β-Al₀.₇₅In₀.₅Ga₀.₇₅O₃–β-In₀.₂₅Al₀.₇₅GaO₃ heterointerface, (001) orientation, at the in-plane lattice constant of β-In₀.₂₅Ga₁.₇₅O₃ by an ML model of a dielectric-dependent hybrid + SOC (remark: this method failed a lab check) -> barrier height for electrons going from β-Al₀.₇₅In₀.₅Ga₀.₇₅O₃ to β-Al₀.₇₅In₀.₂₅GaO₃ 0.31 eV
AlSb₀.₂₅As₀.₇₅–Sn₀.₁₂₅Ge₀.₈₇₅ heterointerface, (001) orientation, at the in-plane lattice constant of Si by ML-HSE06 + SOC (remark: this method failed a lab check) -> barrier height for holes going from AlAs₀.₇₅Sb₀.₂₅ to Ge₀.₈₇₅Sn₀.₁₂₅ -1.00 eV
YCrSeO6 [P-31c] by ML-r2SCAN+U -> electron effective mass m* 1.69 m₀
amorphous Fe61Hf15B24 by ML-r²SCAN (remark: a learned potential made the glass) -> dens. 9.10 g/cc
amorphous Si76Ta24 oxynitride with 26% N by an ML model of a learned potential -> dens. 3.80 g/cc
barium in aluminum at 650 K by ML-r²SCAN -> GB segregation free energy -2.23 eV
InSiTe₃ [C2/m], substitutional I on the Te site (I(Te)) by ML-r2SCAN+rVV10 with HSE06 band edges (remark: further charges may be stable) -> charge-state transition level (0/+) referenced to the VBM 1.04 eV
GaN–a-ScO₁.₇₁Ge₀.₁₉ interface by ML-r2SCAN with hybrid band edges (remark: a learned potential made the glass; this method failed a lab check) -> barrier height for electrons going from GaN to Sc₁O₁.₇₁Ge₀.₁₉ 1.71 eV
81ZrO₂-16.7Ta₂O₅-2.4Nb₂O₅ glass (mol%) by ML-r2SCAN with HSE06's shift (remark: a learned potential made the glass; this method failed a lab check) -> estimated optical band gap (Tauc) 4.73 eV
LiSr2ReO6 [Fm-3m] by ML-r²SCAN -> high-frequency dielectric constant ε_∞ (r2SCAN) 4.35
Al₀.₇₅In₀.₂₅P–Ge₀.₆₈₇₅Si₀.₃₁₂₅ heterointerface, (001) orientation, at the in-plane lattice constant of Si₀.₆₈₇₅Ge₀.₃₁₂₅ by ML-HSE06 + SOC (remark: this method failed a lab check) -> barrier height for electrons going from In₀.₂₅Al₀.₇₅P to Si₀.₃₁₂₅Ge₀.₆₈₇₅ 0.17 eV
Ca₅SeS₄ [C2/m], substitutional Na on the Ca site (Na(Ca)) by ML-r2SCAN with HSE06 band edges (remark: further charges may be stable) -> charge-state transition level (−/0) referenced to the VBM 0.39 eV
GaMg₂SbN₄ [Pmn2₁], substitutional Al on the Mg site (Al(Mg)) by ML-r2SCAN with HSE06 band edges (remark: further charges may be stable) -> charge-state transition level (0/+) referenced to the VBM 2.62 eV
Al₅Mn₆CaBa₂Si₉ [P4/mmm] by ML-r²SCAN -> plasma frequency 2.04 eV
As₁₇Sb₁₁Ge₁₁Se₆₁ glass by ML-r2SCAN+rVV10 (remark: a learned potential made the glass) -> dens. 4.52 g/cc
crystalline MoVN₂ deposited on a-Al₂O₃, interfacial oxygen 2 nm⁻² by ML-r²SCAN (remark: a learned potential made the glass; this method failed a lab check) -> effective workfunction Φ_eff 4.60 eV